Estimated by a model fitted to DFT

We ran estimated HSE06 on rhenium at an indium site paired with a hydrogen interstitial in zinc-blende InP (remark: shallow levels aren't counted) and found that its E_C − ε(+2/+1) is 1.03 eV.
We ran surrogate r2SCAN on S_i with charge -2 in LaAlO3 (rhombohedral) and found that its energy barrier for diffusion (excluding formation) is 1.3 eV.
We ran ML-estimated r2SCAN on B atom at an interstitial site [+1] in MgO (rock-salt) and found that its migration barrier is 2.01 eV.
We ran ML-predicted r2SCAN on substitutional Ca on the Ta sublattice diffusing with a Ta vacancy in Ta (bcc) and found that its migration barrier is 1.05 eV.
We ran ML-estimated HSE06 on a nearest-neighbor pair of Sn on the Ti site and Re replacing a Ti atom in anatase TiO2 (remark: shallow levels aren't counted) and found that its ε(+1/0) − E_V is 3.57 eV.
We ran surrogate HSE06 on a vacant O site directly beside a single K atom replacing Hf in baddeleyite-type HfO2 and found that its binding energy (positive if they attract) (K_Hf(-3) + v_O(+2) → K_Hf–v_O(-1)) is 3.14 eV.
When a nearest-neighbor pair of a Li interstitial and substitutional O on the C sublattice in diamond is calculated with ML-HSE06 (remark: shallow levels aren't counted), the (0/-1) level measured from the valence band maximum is 3.36 eV.
We ran estimated HSE06 on a C_N substitution next to a Zn_Al substitution in wurtzite AlN [P63mc] (remark: shallow levels aren't counted) and found that its thermodynamic +3/+2 level above the valence band is 0.95 eV.
We ran ML-HSE06 on Zr on the Ca sublattice adjacent to P occupying one F site in fluorite CaF2 (remark: shallow levels aren't counted) and found that its ε(+4/+2) referenced to the valence band edge is 2.82 eV.
When Se on O's site next to W on Ga's site in β-Ga2O3 is calculated with estimated HSE06, the reaction energy gain for Se_O(+4) + W_Ga(+3) → Se_O–W_Ga(+7) is -2.9 eV.
We ran estimated HSE06 on the Mo interstitial [+2] in cuprite Cu2O and found that its migration barrier is 0.89 eV.
We ran ML-predicted HSE06 on a Re atom occupying a Si site next to a vacancy on the O site in hafnon, HfSiO4 (remark: shallow levels aren't counted) and found that its ε(+5/+4) referenced to the valence band edge is 1.42 eV.
We ran ML-predicted HSE06 hybrid DFT on N on O's site next to interstitial vanadium (V, which isn't a vacancy) in ceria (CeO2) [Fm-3m] and found that its pairing energy (N_O^{4+} + vanadium_i^{3+} → (N_O-vanadium_i)^{7+}, energy cost of separating the pair) is -1.05 eV.
We ran ML-HSE06 on an interstitial Mn atom and a single Si vacancy side by side in diamond cubic Si and found that its binding energy of the pair in charge state 0 is 2.86 eV.
We ran estimated r2SCAN on Ru migration by the interstitial mechanism in SiC [F-43m] (3C, charge +4) and found that its hopping barrier for long-range diffusion is 3.57 eV.
We ran estimated HSE06 on a complex of a Sn atom occupying a Zr site and an extra, interstitial Na atom in monoclinic ZrO2 (remark: shallow levels aren't counted) and found that its thermodynamic +1/-1 level above the valence band is 3.97 eV.